Approximate values from a learned model

According to ML-r²SCAN, melt-quenched amorphous 87SiO2–13SrO (mol%) (remark: a learned potential made the glass) has a formation energy per atom of -2.97 eV per atom.
According to ML-r2SCAN+rVV10, melt-quenched amorphous 89.5ZrO2–10.5La2O3 (mol%) (remark: a learned potential made the glass) has a Young's modulus of 125 GPa.
At the ML-r²SCAN level, Pt at infinite dilution in Ir (Fm-3m) shows a solution energy relative to the elemental solute of 0.26 eV.
According to ML-r2SCAN+rVV10, amorphous Si26Se67S7 (remark: a learned potential made the glass) has a formation energy per atom of -0.32 eV per atom.
According to ML-r2SCAN+rVV10, BiSrSb (Cmcm) has a modulus of elasticity in shear of 23.3 GPa.
According to ML-r²SCAN, CdAg6O4 (P42/nmc) has an electron effective mass m* of 0.66 m_0.
At the ML-HSE06+SOC level, In0.25Ga0.75As0.375Sb0.625/In0.1875Al0.8125Sb on Al0.625Ga0.375Sb(001) (remark: this method failed a lab check) shows a conduction band step from In0.25Ga0.75As0.375Sb0.625 to In0.1875Al0.8125Sb of 0.98 eV.
At the ML-r2SCAN and r2SCAN+rVV10 level, Sr3P2 (C2/m) shows a high-frequency dielectric constant ε∞ of 6.50.
According to ML-r2SCAN on a learned potential's paths, Si vacancy diffusion in ZrTi4Si3 (I4/mcm) (path: the easiest) has a migration barrier of 1.53 eV.
At the ML-r2SCAN+U level, Pb2NiPuO8 (Cmmm) shows an electron effective mass m* of 5.2 m_0.
At the ML-HSE06 level, an O interstitial (O_i) in W2ScCuO8 (P2/c) (remark: further charges may be stable) shows a charge-state transition level (1-/0) referenced to the VBM of 0.60 eV.
At the ML-r2SCAN+U level, TiMnSb2O8 (Cmmm) shows a mh* of 7.2 m_0.
According to ML-r²SCAN, Gd on H-terminated diamond(001) has an interfacial energy per unit area (γ_int) of 0.83 J/m².
According to ML-r2SCAN+rVV10, Al(111) on a Ga-ended Ti2GaC(0001) (211 MAX structure) substrate (remark: this method failed a lab check) has a work of separation W_sep of 2.16 J/m².
At the ML-r2SCAN+rVV10 level, P42/mnm MgF2(100) on Fm-3m CdF2(110) (remark: this method failed a lab check) shows a work of separation W_sep of 0.76 J/m².
According to ML-r2SCAN+rVV10 with HSE06 band edges, a Sb interstitial (Sb_i) in SnSb2Te4 (R3m) (remark: further charges may be stable) has a charge-state transition level (0/1+) referenced to the VBM of 0.32 eV.
At the ML-r2SCAN+rVV10 level, Mg2Sr2KO2F5 (I4/mmm) shows a ΔEf of -3.57 eV per atom.
At the ML-r2SCAN+rVV10 level, a (010) slab of La3SbAs (Pnma) shows a work function Φ of 3.17 eV.
At the ML-r²SCAN level, K solute in Ni at 450 K shows a GB segregation free energy of -2.03 eV.
According to ML-r2SCAN+rVV10, CoTaC2 (R-3m) has a modulus of elasticity in shear of 180 GPa.
At the ML-r²SCAN level, a film of Ta5B6 on InP(100) shows an interfacial energy per unit area (γ_int) of 1.34 J/m².
According to ML-r2SCAN+rVV10, Sn2SrSe3 (P-3m1) has a predicted Eg of 0.57 eV.
At the ML-r2SCAN+rVV10 level, Ba6SeS4 (Cmcm) shows a bulk modulus B0 of 37.2 GPa.
At the ML-r2SCAN with HSE06 band edges level, Pb on the Tl site (PbTl) in Tl2Se3 (Cc) (growth conditions giving the lowest defect formation energy) (remark: further charges may be stable) shows a defect formation energy E^f for a mid-gap Fermi level of 0.21 eV.